rhombohedral LaAcH$_6$ (No. 166); ML-r²SCAN; hole mass: 0.35 m_e
orthorhombic Cs$_2$CaSnBi$_2$ (No. 26); ML-r2SCAN+rVV10; hole mass: 0.69 m_e